crystal & functional & remark & interlayer separation energy [J/m2] \\
\hline
BL SnCl$_{4}$ & ML-r2SCAN+rVV10 & this method failed a lab check & 0.174 \\
bilayer Nb2AgS4 & ML-r2SCAN+rVV10 & this method failed a lab check & 0.406 \\
BL AlS & ML-r2SCAN+rVV10 & this method failed a lab check & 0.225 \\
bilayer TeZrSe4 & ML-r2SCAN+rVV10 & this method failed a lab check & 0.277 \\